Surrogate-model predictions

| Formula | Space group | System | Method | Remark | Result |
|---|---|---|---|---|---|
| monoclinic ZrO2 | - | nearest-neighbour configuration of Nb occupying one Zr site and the Be_Zr substitutional defect | estimated HSE06 | shallow levels aren't counted | ε(-2/-3) measured down from the conduction band edge 0.42 eV |
| monoclinic HfO2 | - | interstitial Li next to interstitial N | surrogate HSE06 | - | binding energy (positive if they attract) (Li_i(+1) + N_i(-1) → Li_i–N_i(0)) 0.64 eV |
| θ-Al2O3 | - | vacancy on the Al site next to the Al vacancy | ML-estimated HSE06 | shallow levels aren't counted | energy of the -4/-5 transition above the valence band top 3.12 eV |
| α-quartz SiO2 | P3221 | nearest-neighbour configuration of an empty Si lattice site and the Br_O substitutional defect | ML-estimated HSE06 | shallow levels aren't counted | ε(+1/0) measured down from the conduction band edge 5.79 eV |
| 4H-SiC | - | Ga_Si substitution next to a Cl interstitial | estimated HSE06 | shallow levels aren't counted | thermodynamic charge transition level (0/-2) from the valence band 2.88 eV |
| β-Ga2O3 | - | O vacancy directly beside the Sr-on-Ga substitution | estimated HSE06 | shallow levels aren't counted | ε(+1/-1) referenced to the valence band edge 3.37 eV |